These calculated values have been blurred a little, so none is exact.

In this work, the migration energy (Em) for three-dimensional transport for Ge migration by the vacancy mechanism in GaAs (F-43m, zinc-blende, on Ga's site, paired with a vacancy of Ga, charge -2) at the approximate HSE06 level is about 2.02 eV.
Method: approximate HSE06; property: association energy (S_O^{0} + S_O^{2+} → (S_O–S_O)^{2+}, > 0 is attractive); structure: the (S_O–S_O) defect complex in monoclinic HfO2 (remark: a level of S_O–S_O may be missing); value: about 1.20 eV.
According to approximate HSE06, the ε(1−/0) − Ev for the (Al_Si–C_Si) defect complex in 4H-SiC equals about 0.25 eV.
Approximate r2SCAN (VASP, unrelaxed) | sample 11 of the Si/amorphous Ti0.50Si0.50 junction with Si replaced by As at site 1 of the film (neighbour shell of 6 Ti and 2 Si) | electron Schottky barrier shift ΔφBn | 0.0 eV
Within the approximate HSE06 approximation, the association energy (EF at midgap, > 0 is attractive) for the (O_i–O_i) defect complex in beta-Ga2O3 (C2/m) takes the value about 0.44 eV.
For WSi2(110)/monolayer MoSi2N4 (remark: this method failed a lab check: a barrier's change between two contacts, against spectra), we find the approximate r2SCAN+rVV10 with HSE06 band edges Schottky barrier height for electrons to be about 0.49 eV.
The approximate r2SCAN number for the most negative segregation energy of Ni solute in Ti at 550 K is about -0.9 eV.
The Schottky barrier height for holes for NiSi on CdS(000-1) (remark: this method failed a lab check: a barrier's change between two contacts on one III–V crystal; this method failed a lab check: a barrier's change between two nitrides or other such compounds on Si or Ge), according to approximate r2SCAN with HSE06 band edges, is about 1.29 eV.
For C-doped a-Ti0.50Si0.50/Si contact sample 13 (dopant on Si site 4, layer 1, coordination: 3 Ti + 3 Si), we find the approximate HSE06 with spin–orbit coupling electron Schottky barrier shift ΔφBn to be 0.09 eV.
For the association energy (As_Si^{1-} + Zr_Si^{0} → (As_Si–Zr_Si)^{1-}, > 0 is attractive) of the (As_Si–Zr_Si) defect complex in α-quartz SiO2 (remark: the host may rearrange around As_Si–Zr_Si(-1)), approximate HSE06 yields 0.78 eV.
Applied to sample 17 of the Si/amorphous Ti0.50Si0.50 junction with Si replaced by B at site 10 of the film (neighbour shell of 6 Ti and 1 Si), approximate HSE06 with spin–orbit coupling gives the dopant segregation energy referenced to the bulk as -1.03 eV.
The entry for the (Fe_Ga–F_i) defect complex in gallium nitride (GaN) (remark: Fe_Ga–F_i can rearrange into a lower defect) records the approximate HSE06 ε(1−/0) − Ev as about 0.8 eV.
For a system consisting of the 2D heterostructure ZrSe2/WTe2 (remark: unreliable, as it has next to no gap; this method failed a lab check: barrier for holes), the approximate r2SCAN+rVV10 with HSE06 band edges valence band step from the top layer to the bottom layer is about 1.75 eV.
